Learned estimates of DFT results for real and hypothetical materials (not calculations)

Compound  Functional  Remark  Work of separation W<sub>sep</sub> [J/m²]
PdMoSeO<sub>6</sub> in bilayer form  ML-r2SCAN+rVV10  this method failed a lab check  0.500
ThLaTe<sub>6</sub> in bilayer form  ML-r2SCAN+rVV10  this method failed a lab check  0.364
SnCr<sub>2</sub>Se<sub>2</sub>S<sub>2</sub> in bilayer form  ML-r2SCAN+rVV10  this method failed a lab check  0.382
bilayer TaNi2Te2  ML-r2SCAN+rVV10  this method failed a lab check  0.371
ZnAs<sub>2</sub>O<sub>4</sub> in bilayer form  ML-r2SCAN+rVV10  this method failed a lab check  0.353
IrNiTe<sub>4</sub> in bilayer form  ML-r2SCAN+rVV10  this method failed a lab check  0.747
two-layer bismuth  ML-r2SCAN+rVV10  this method failed a lab check  0.374
TiOI in bilayer form  ML-r2SCAN+rVV10  this method failed a lab check  0.254
Ti<sub>2</sub>PTe<sub>2</sub> in bilayer form  ML-r2SCAN+rVV10  this method failed a lab check  0.371
bilayer CrSbSe3  ML-r2SCAN+rVV10  this method failed a lab check  0.314
InTe in bilayer form  ML-r2SCAN+rVV10  this method failed a lab check  0.229
bilayer CrO2  ML-r2SCAN+rVV10  this method failed a lab check  0.469
NbSeTe in bilayer form  ML-r2SCAN+rVV10  this method failed a lab check  0.395
Ta<sub>2</sub>CdS<sub>6</sub> in bilayer form  ML-r2SCAN+rVV10  this method failed a lab check  0.302
TiPSe<sub>3</sub> in bilayer form  ML-r2SCAN+rVV10  this method failed a lab check  0.275
(ClO)<sub>2</sub>SO<sub>4</sub> in bilayer form  ML-r2SCAN+rVV10  this method failed a lab check  0.168